Estimates for ideal, clean interfaces

| compound | functional | remark | interface separation energy [J/m2] |
|---|---|---|---|
| cubic Ac(111)/rhombohedral NaInSe2(11-20) interface | ML-r²SCAN+rVV10 | this method failed a lab check: work of separation | 1.92 |